{"formula": "Cu3Sb3SnSe8", "sg": "P-4, No. 81", "xc": "ML-r²SCAN + spin-orbit coupling", "conduction spin splitting [meV]": 10.4}
{"formula": "Sc3Pt12Ga", "sg": "P3m1, No. 156", "xc": "ML-r²SCAN", "sunlight absorbed by an opaque piece [%]": 41.9}